Machine-learning estimates, not calculations

Crystal  Case  Functional  Migration barrier [eV]
rutile germanium dioxide  C$_{i}$ migration, 2+ charge state  surrogate DFT (r2SCAN)  1.69
θ-alumina  I$_{i}$ migration, 1- charge state  estimated hybrid DFT (HSE06)  1.06
fluorite-type calcium fluoride  Re$_{i}$ migration, neutral charge state  ML-estimated DFT (r2SCAN)  1.79
zinc-blende cadmium telluride  diffusion of the O$_{Te}$-V$_{Te}$ complex, 2+ charge state  ML-DFT (r2SCAN)  1.16
α-quartz silica  Fe$_{i}$ migration, neutral charge state  estimated hybrid DFT (HSE06)  0.3
tetragonal zirconia  diffusion of the Ca$_{Zr}$-V$_{Zr}$ complex, 6- charge state  ML-hybrid DFT (HSE06)  2.98
zircon-type ZrSiO$_4$  As$_{i}$ migration, neutral charge state  ML-predicted hybrid DFT (HSE06)  0.58